- tetragonal BaF6Sr2 (space group I4/mmm, #139), native barium interstitial (Ba_i): ML-hybrid DFT (HSE06) (remark: further charges may be stable) (+/0) CTL above the VBM 8.09 eV
- triclinic K5NbO11Y2Zn3 (space group P-1, #2): ML-DFT (r2SCAN) formation energy from the elements -2.38 eV/atom
- trigonal AsCsO6Te (space group P-31c, #163), strontium on the cesium site (Sr_Cs): ML-hybrid DFT (HSE06) (remark: further charges may be stable) (+/0) CTL above the VBM 4.07 eV
- crystalline RuW/ZrO2 gate stack: ML-DFT (r2SCAN) (remark: a learned potential made the glass; this method failed a lab check) effective work function of the metal on the dielectric 4.14 eV
- La2O3 on Ga2AsP: ML-r2SCAN with hybrid band edges (remark: a learned potential made the glass; this method failed a lab check) electron barrier height 1.48 eV
- BaCaSn (space group P-62m), (11-21) surface: ML-DFT (r2SCAN) work function Φ 2.74 eV
- non-crystalline HfO2-ZrO2-Nb2O5 (molar ratio 74.2:22.7:3.1): ML-r2SCAN+rVV10 (remark: a learned potential made the glass) energy of formation ΔE_f -3.66 eV/atom
- tetragonal Mn3Sb (space group P4/nmm, #129): ML-DFT (r2SCAN) estimated VBM–CBM gap 0.00 eV
- monoclinic dibarium silicate (Ba2SiO4) (space group Pc, #7): ML-r2SCAN, quasi-harmonic to first order α_V/3 at 300 K (r2SCAN) 13.2 ppm/°C
- P63/mmc NbSe2(0001) on P21/c La2Si2O7(001): ML-r2SCAN+rVV10 with HSE06 band edges (remark: this method failed a lab check) n-type barrier height 4.88 eV
- hexagonal Ca2MgO3 (space group P63/mmc, #194), native calcium interstitial (Ca_i): ML-DD-RSH-CAM (remark: further charges may be stable) (+/0) CTL above the VBM 6.55 eV
- Pb(001) on HfN(110) (rock salt structure): ML-r2SCAN+rVV10 (remark: this method failed a lab check) ideal work of separation 1.79 J/m^2
- Ru2Si/β-Ga2O3 (100): ML-r2SCAN with HSE06 band edges (remark: this method failed a lab check) n-type barrier height 0.42 eV
- amorphous Nb37Sc32Hf17Si14 oxynitride with 27% N: ML-r2SCAN with HSE06's shift (remark: a learned potential made the glass; this method failed a lab check) estimated Tauc band gap 3.48 eV
- BiGa2Se4 (space group P4/nnc), at 300 K: ML-r2SCAN+rVV10 lattice thermal conductivity κ_l in the absence of isotopic disorder 3.10 W/m·K
- amorphous Sc1O0.91N0.39 on GaSb: ML-r2SCAN with hybrid band edges (remark: a learned potential made the glass; this method failed a lab check) electron barrier height 1.62 eV
- orthorhombic AgLaRh (space group Pnma, #62), (112) slab: ML-RPBE RPBE-calculated hydrogen adsorption energy ΔE_H* -0.49 eV
- non-crystalline Ta2O5-Al2O3-Nb2O5 (molar ratio 42:37:21): ML-r2SCAN+rVV10 (remark: a learned potential made the glass) ρ 5.60 g/cm3
- UB2C (space group Amm2): ML-DFT (r2SCAN) estimated VBM–CBM gap 0.00 eV
- NaZnBiWO6 (space group Pna21): ML-DFT (r2SCAN) modulus of rigidity (G) 32.7 GPa
- orthorhombic BeCo7Si3 (space group Fmm2, #42): ML-hybrid DFT (HSE06) estimated VBM–CBM gap 0.00 eV
- a-Bi94Zr6: ML-r2SCAN+rVV10 (remark: a learned potential made the glass) energy of formation ΔE_f 0.01 eV/atom
- hexagonal Gd2NiRu3 (space group P63/mmc, #194): ML-DFT (r2SCAN) estimated VBM–CBM gap 0.00 eV
- orthorhombic Ge2Te3Tl (space group Imm2, #44): ML-DFT (r2SCAN) estimated VBM–CBM gap 0.00 eV
- Cu3Au(111) on TaN-ended Ta2N(10−11) (ε-Fe2N structure): ML-r2SCAN+rVV10 (remark: this method failed a lab check) ideal work of separation 2.46 J/m^2
- monolayer MoTe2 on VTe2: ML-r2SCAN+rVV10 with HSE06 band edges (remark: this method failed a lab check) n-type barrier height 1.02 eV
- orthorhombic O5Sc2Sn (space group Amm2, #38): ML-DFT (r2SCAN) static k value 12.4
- amorphous Ga28Sb17Te55: ML-r2SCAN+D3 (remark: a learned potential made the glass) per-atom formation energy -0.19 eV/atom
- CuAu (101)–YAlO3 (100) interface: ML-r2SCAN+rVV10 with HSE06 band edges n-type barrier height 3.61 eV
- amorphous In75Sn15Te10 oxide: ML-r2SCAN+rVV10 (remark: a learned potential made the glass) modulus of elasticity 103 GPa
- cubic Ag6AuLi (space group Fm-3m, #225): ML-DFT (r2SCAN) modulus of rigidity (G) 27.7 GPa
- α-ThSiO4 (110) on a cubic BaSnO3 (100) substrate: ML-r2SCAN+rVV10 with HSE06 band edges valence band offset E_v(film) − E_v(substrate) -0.60 eV